According to ML-r²SCAN+rVV10, ordered Ba₀.₂₅Sr₀.₇₅Te (space group Pban) (T/K = 300) has an anharmonic phonon line width in % of frequency (heat-capacity-weighted average) of 0.89.

At the ML-r2SCAN meta-GGA level, Ca₄Sn₃Bi (space group R3̄m) shows a universal elastic anisotropy (AU) of 1.58.